Q: What does ML-r2SCAN give for F dissolved in Co at 900 K?
A: The free energy of segregation to grain boundaries is -1.24 eV.

Q: What does ML-r²SCAN+rVV10 give for Ca2N/ML α-In2Se3 (octahedral In down)?
A: The unrelaxed work of separation is 2.81 J/m².

Q: What does ML-r²SCAN with HSE06 band edges give for Ni2Ga3 on Ge(110) (remark: this method failed a lab check)?
A: The electron barrier is 0.55 eV.

Task: estimate the ML-r2SCAN result for Sr8SbMoRu4O24 [P-1].
Answer: static dielectric constant 34.2